Surrogate-model predictions.

[an ML model of a dielectric-dependent hybrid + SOC] PbSnO₃/K₀.₅Ag₀.₅NbO₃ interface on a (001) SrZrO₃ substrate (remark: this method failed a lab check): valence-band edge of the first layer above that of the second layer = 0.1 eV
[ML-DFT (r2SCAN)] a-SiO₂/a-HfO₂ interface with Ba–Tc oxide interlayer (cation ratio 50:50) (remark: a learned potential made the glass; this method failed a lab check; the HfO2 is largely crystalline): threshold voltage shift ΔV_th = -0.88 V
[ML-DFT (r2SCAN)] TiIrMgGa in F-43m: bulk modulus = 160 GPa
[ML-r2SCAN+rVV10] monoclinic Cs₂YNpSe₄ in Cc, (221) slab: surface energy γ = 0.5 J/m²
[ML-HSE06 + SOC] In₀.₅Ga₀.₅As₀.₀₆₂₅Sb₀.₉₃₇₅/In₀.₀₆₂₅Al₀.₉₃₇₅As₀.₃₇₅Sb₀.₆₂₅ interface on a (001) AlAs₀.₄₃₇₅Sb₀.₅₆₂₅ substrate (remark: this method failed a lab check): conduction-band edge of the second layer above that of the first layer = 0.3 eV
[ML-r2SCAN+rVV10] Ga2PbO4 in I-4m2, (001) surface: surface energy γ = 1.0 J/m²
[ML-r2SCAN+rVV10] melt-quenched amorphous Hf₀.₇₈Y₀.₂₂O₁.₁₀₈N₀.₅₂₁ (remark: a learned potential made the glass): volumetric mass density = 8.8 g/cm³
[ML-hybrid DFT (HSE06)] AgBiTeSe in Pnma: predicted VBM–CBM gap = 1.1 eV
[ML-r2SCAN+rVV10] TlCaLaBr6 in P-31c, (0001) surface: ionization potential (IP) = 6.9 eV
[ML-r2SCAN+rVV10] amorphous As25Te60S15 (remark: a learned potential made the glass): volumetric mass density = 5.1 g/cm³
[ML-DD-RSH-CAM] rhombohedral Nd₃O₄F in R-3m, Zr_{Nd} (remark: further charges may be stable; 4f levels left out): (0/+1) donor level above the valence band = 5.9 eV
[ML-r2SCAN+rVV10] tetragonal Cs₂OsO₂F₄ in I4/mmm, (001) slab, from the bulk band edges: ionization potential (IP) = 4.7 eV